Estimated by a model fitted to DFT

Compound & Theory & Remark & Separation work [J m⁻²] \\
\hline
cubic LiBr (110) covered by orthorhombic NiSb$_2$ (101) & ML-predicted r2SCAN+rVV10 & this method failed a lab check: work of separation & 0.25 \\